Predictions of a model fitted to DFT for known or invented materials (not simulated directly).

## La2Co4PGe3 (P42mc)
ML-r²SCAN results
heat of formation: -0.63 eV/atom

## Hf2V4C3N3 (Im-3m)
ML-r²SCAN results
heat of formation: -1.06 eV/atom

## Cs6HBr3I2 (C2/m)
ML-HSE results
predicted band gap: 4.15 eV

## C15H11Br2N3Be (C2/c)
ML-r²SCAN+rVV10 results
predicted band gap: 2.37 eV

## β-(Al0.75In0.25)2O3/β-Al0.5In0.5GaO3 interface, pseudomorphic on β-Ga2O3(010)
an ML model of a dielectric-dependent hybrid+SOC results
remark: this method failed a lab check
valence band offset of β-Al1.5In0.5O3 with respect to β-Al0.5In0.5GaO3: -0.44 eV

## (MgO)0.38(BaO)0.28(ZnO)0.24(SiO2)0.1 glass
ML-r²SCAN+rVV10 results
remark: a learned potential made the glass
mass density: 4.47 g/cm3

## Li7TaO6 (R3), Ti on Ta's site
ML-HSE results
remark: further charges may be stable
(0/+1) charge transition level above the VBM: 0.99 eV

## CsHgScTe3 (Cmcm)
ML-r²SCAN results
bulk modulus: 21.1 GPa

## monolayer ZrNCl on TiN(100)
ML-r²SCAN+rVV10 with HSE06 band edges results
remark: this method failed a lab check
Schottky barrier Φ_n: -0.04 eV

## Zr4V3Mo3Sb2(010) slab (C2/m)
ML-r²SCAN results
surface energy γ: 1.90 J m-2

## Ca3Zn6CrBi3P4 (Pca21)
ML-r²SCAN+rVV10 results
shear modulus G: 33.4 GPa

## ZnHf(SO4)3 (R3c)
ML-r²SCAN results
CBM effective mass: 3.5 m_0

## Hf2TcO6 (P-31m)
ML-r²SCAN results
bulk modulus: 229 GPa

## film of bcc W(100) on tetragonal Bi2OS2(001)
ML-r²SCAN+rVV10 results
remark: this method failed a lab check
work of separation: 3.18 J m-2

## amorphous Si70Zr23Al7 oxynitride with 50% N
ML-r²SCAN+rVV10 results
remark: a learned potential made the glass
mass density: 3.49 g/cm3

## quartz-structured GeO2(0001) covered by Ta(110)
ML-r²SCAN+rVV10 with HSE06 band edges results
Schottky barrier Φ_n: 0.73 eV